Neural-network predictions for possibly hypothetical materials (not first-principles results).

We ran ML-r2SCAN meta-GGA on Cu3FeLi2Si6F24 in P-3m1 and found that its magnetization is 0.079 T.